Machine-learning estimates, not calculations

calcium(001)/magnesium fluoride (110) interface | estimated r²SCAN+rVV10 (remark: this method failed a lab check: a work of adhesion's change between two substrates) | work of separation: 0.64 J/m²
film of P4/mmm titanium aluminide (001) on Cmc2$_1$ strontium pyroniobate (010) | estimated r²SCAN+rVV10 (remark: this method failed a lab check: work of separation) | work of separation: 2.47 J/m²
film of Pmc2$_1$ AlGaN$_2$(010) [wurtzite (10-10)] on P-3m1 platinum disulfide (0001) | estimated r²SCAN+rVV10 | work of separation: 0.47 J/m²
film of I4/mmm indium(110) on F-43m ThNiSn(110) | estimated r²SCAN+rVV10 (remark: this method failed a lab check: work of separation) | work of separation: 1.71 J/m²
film of P-4m2 AlInAs$_2$(100) [zincblende (110)] on Fdd2 Ba$_3$P$_4$(110) | estimated r²SCAN+rVV10 | work of separation: 0.75 J/m²
film of Fd-3m YRh$_2$(100) on P4/nmm PrSF(001) | estimated r²SCAN+rVV10 (remark: this method failed a lab check: work of separation) | work of separation: 1.76 J/m²
Cmcm NbB(010) on R-3 Y6WO12(01-12) | estimated r²SCAN+rVV10 (remark: this method failed a lab check: work of separation) | work of separation: 2.04 J/m²
film of P4/mmm SrNb$_4$O$_6$(001) on Fd-3m MgRh$_2$O$_4$(100) | estimated r²SCAN+rVV10 (remark: this method failed a lab check: work of separation) | work of separation: 3.3 J/m²
film of P6$_3$/mmc ruthenium(10-10) on Cmc2$_1$ disilicon dinitride oxide (110) | estimated r²SCAN+rVV10 (remark: this method failed a lab check: work of separation) | work of separation: 2.2 J/m²
Fd-3m YNi2(110) on I-42d AgAlTe2(110) | estimated r²SCAN+rVV10 (remark: this method failed a lab check: work of separation) | work of separation: 2.23 J/m²
film of P6$_3$/mcm Hf$_5$Al$_3$N(10-10) on Pm-3m cobalt aluminide (110) | estimated r²SCAN+rVV10 | work of separation: 3.74 J/m²
P63/mcm Zr5Si3(10-10) on Pnma SnSe(100) | estimated r²SCAN+rVV10 (remark: this method failed a lab check: work of separation) | work of separation: 2.37 J/m²
film of P6$_3$/mmc Hf$_3$Al$_3$C$_5$(0001) on Pm-3m PaIr$_3$(100) | estimated r²SCAN+rVV10 | work of separation: 4.63 J/m²
CuPd(110)/dinickel boride (112) interface | estimated r²SCAN+rVV10 (remark: this method has passed no lab check, and failed one on pairs that react) | work of separation: 3.85 J/m²
film of Pnma titanium monosilicide (001) on C2/c strontium metasilicate (10-1) | estimated r²SCAN+rVV10 (remark: this method failed a lab check: work of separation) | work of separation: 1.21 J/m²
film of Im-3m tungsten(100) on Fd-3m carbon(100) | estimated r²SCAN+rVV10 (remark: this method failed a lab check: work of separation) | work of separation: 4.42 J/m²